Surrogate-model predictions

hexagonal WC(10-10) deposited on tetragonal Ba4As2O(001) was studied in ML-r²SCAN+rVV10 (remark: this method failed a lab check: work of separation), where its W_sep equals 1.2 J/m2.
Within ML-r²SCAN+rVV10, cubic CdSe(100) deposited on rhombohedral NaTmS2(10-14) is found to have a W_sep of 0.48 J/m2.
cubic ZnTe(100) deposited on orthorhombic BeO2H2(011) was studied in ML-r²SCAN+rVV10, where its W_sep equals 0.55 J/m2.
Within ML-r²SCAN+rVV10, tetragonal Sn(110) deposited on monoclinic As2Se3(010) (remark: this method failed a lab check: work of separation) is found to have a W_sep of 0.41 J/m2.
cubic Co2FeGa(111) deposited on cubic ZrO2(111) was studied in ML-r²SCAN+rVV10 (remark: this method failed a lab check: work of separation), where its W_sep equals 1.81 J/m2.
rhombohedral AgScO2(11-20) deposited on hexagonal GaN(10-10) was studied in ML-r²SCAN+rVV10, where its W_sep equals 2.18 J/m2.
Fd-3m LaRu2(111) on P42/mmc PtS(112) was studied in ML-r²SCAN+rVV10 (remark: this method failed a lab check: work of separation), where its W_sep equals 3 J/m2.
Im-3m Nb(110) on P-3m1 MgBr2(0001) was studied in ML-r²SCAN+rVV10 (remark: this method failed a lab check: work of separation), where its W_sep equals 0.31 J/m2.
La(111) deposited on FeSi-type RhSi(110) was studied in ML-r²SCAN+rVV10 (remark: this method has passed no lab check, and failed one on pairs that react), where its W_sep equals 3.09 J/m2.
Pm-3m Ti3AlN(100) on P4/nmm TaMoN(001) was studied in ML-r²SCAN+rVV10, where its W_sep equals 2.29 J/m2.
hexagonal HfB2(10-11) deposited on orthorhombic BaPd(010) was studied in ML-r²SCAN+rVV10, where its W_sep equals 1.76 J/m2.
orthorhombic PtSi(101) deposited on cubic Co(110) was studied in ML-r²SCAN+rVV10, where its W_sep equals 3.56 J/m2.
cubic PbS(100) deposited on monoclinic BiSe2(100) was studied in ML-r²SCAN+rVV10, where its W_sep equals 0.59 J/m2.
Within ML-r²SCAN+rVV10, Ti(0001) deposited on baryte-type BaSO4(100) (remark: this method failed a lab check: a work of adhesion's change between two substrates) is found to have a W_sep of 1.15 J/m2.
Within ML-r²SCAN+rVV10, tetragonal CaGeN2(001) deposited on orthorhombic SrZrO3(010) is found to have a W_sep of 1.66 J/m2.
cubic LaMg3(111) deposited on orthorhombic GeSe(100) was studied in ML-r²SCAN+rVV10 (remark: this method failed a lab check: work of separation), where its W_sep equals 1.65 J/m2.
Within ML-r²SCAN+rVV10, tetragonal FeNi(001) deposited on rhombohedral BiI3(01-12) (remark: this method failed a lab check: work of separation) is found to have a W_sep of 1.46 J/m2.
Pnnm Ti2Se(100) on Pm-3m TmAu(100) was studied in ML-r²SCAN+rVV10, where its W_sep equals 2.99 J/m2.
cubic HoTl(100) deposited on cubic V3Si(110) was studied in ML-r²SCAN+rVV10, where its W_sep equals 3.59 J/m2.
cubic SrTiO3(110) deposited on orthorhombic Ca2SnO4(101) was studied in ML-r²SCAN+rVV10, where its W_sep equals 1.3 J/m2.
Within ML-r²SCAN+rVV10, tetragonal Rb2HgO2(101) deposited on trigonal MgI2(01-11) is found to have a W_sep of 0.97 J/m2.
Within ML-r²SCAN+rVV10, Al(001) deposited on sinoite-type Si2N2O(010) (remark: this method failed its lab check) is found to have a W_sep of 1.76 J/m2.
Within ML-r²SCAN+rVV10, orthorhombic IrGe(001) deposited on monoclinic AlGa3N4(010) [wurtzite (11-20)] (remark: this method failed a lab check: work of separation) is found to have a W_sep of 2.23 J/m2.
trigonal HfTe2(0001) deposited on orthorhombic Ir2Si(001) was studied in ML-r²SCAN+rVV10, where its W_sep equals 1.01 J/m2.
cubic Fe(110) deposited on orthorhombic Sr2PdO3(001) was studied in ML-r²SCAN+rVV10 (remark: this method failed a lab check: work of separation), where its W_sep equals 0.78 J/m2.
hexagonal NbGe2(10-10) deposited on tetragonal CuGaTe2(110) was studied in ML-r²SCAN+rVV10 (remark: this method failed a lab check: work of separation), where its W_sep equals 1.31 J/m2.
tetragonal K2MgH4(001) deposited on tetragonal ZnSnAs2(110) was studied in ML-r²SCAN+rVV10, where its W_sep equals 0.44 J/m2.
trigonal Rb2PtC2(10-10) deposited on trigonal La2O3(01-11) was studied in ML-r²SCAN+rVV10, where its W_sep equals 0.24 J/m2.
Within ML-r²SCAN+rVV10, cubic LaMg2(111) deposited on hexagonal GaS(0001) (remark: this method failed a lab check: work of separation) is found to have a W_sep of 0.75 J/m2.
Within ML-r²SCAN+rVV10, Nb(110) on Ta-ended Ta2AlC(0001) (211 MAX structure) (remark: this method has passed no lab check, and failed one on pairs that react) is found to have a W_sep of 5.3 J/m2.
cubic TiRe(100) deposited on monoclinic Cu2GeSe3(010) was studied in ML-r²SCAN+rVV10 (remark: this method failed a lab check: work of separation), where its W_sep equals 3.27 J/m2.
Within ML-r²SCAN+rVV10, hexagonal Mg(10-10) deposited on tetragonal CaHI(001) (remark: this method failed a lab check: work of separation) is found to have a W_sep of 0.18 J/m2.